Surrogate-model predictions

1. ZrRu(110)/cubic CdS(110) junction: estimated r²SCAN+rVV10 (remark: this method failed a lab check: work of separation) work per unit area to separate the interface into two free surfaces 2.33 J/m²
2. Fm-3m Ir(100) on Im-3m V(100): estimated r²SCAN+rVV10 work per unit area to separate the interface into two free surfaces 6.4 J/m²